Surrogate-model predictions for materials that may not exist (not calculations):

crystal  space group  theory  shear modulus [GPa]
AsSSi  C2/m, no. 12  ML-r2SCAN+rVV10  16.4
CsK3Mn4Pr4S12  C2/c, no. 15  ML-r2SCAN+rVV10  23.1
CoCr3O12Rh  P-1, no. 2  ML-r2SCAN+U  26.4
ZrTi3O8  C222  ML-r2SCAN  52
Cu2In3Ir3Pd8  P4/mmm, no. 123  ML-r2SCAN  61
InIr2MgMn2  P-4m2, no. 115  ML-r2SCAN  59
Ce8Si7Sn  Pnma, no. 62  ML-r2SCAN  39.5
Ba2Bi2Ga3  C2/m, no. 12  ML-r2SCAN+rVV10  16.1